| formula | space group | case | functional | remark | result |
|---|---|---|---|---|---|
| amorphous Si96Sr4 oxynitride with 67% N | - | - | ML-r²SCAN with HSE06's shift | a learned potential made the glass; this method failed a lab check | predicted Eg (Tauc) 4.85 eV |
| Co2IrMn | P4mm, tetragonal | (110) surface | ML-RPBE | - | RPBE-calculated sulfur adsorption energy ΔE_S* -2.05 eV |
| GaN (000-1)/Hf5Ga3 interface | - | - | ML-DFT (r2SCAN) | - | interfacial energy -0.38 J/m² |
| Au3Ba2RhSi4 | P-4m2, tetragonal | - | ML-DFT (r2SCAN) | - | formation energy per atom -0.53 eV per atom |
| a-(ZnO)0.429(GeO2)0.325(SiO2)0.199(Ga2O3)0.047 | - | - | ML-DFT (r2SCAN) | a learned potential made the glass | static relative permittivity 9.0 |
| CaCl2 (010) on Si (110), fit 2 | - | - | ML-r²SCAN+rVV10 with HSE06 band edges | - | valence band discontinuity ΔEv (positive if higher in CaCl2) -3.68 eV |
| BiScGeS5 | C2/c | - | ML-hybrid DFT (HSE06) | - | high-frequency dielectric constant 7.37 |
| Fm-3m CaS(100) on P63/mmc MnTe(10-10) | - | - | ML-r²SCAN+rVV10 | this method failed a lab check | W_sep 0.25 J/m² |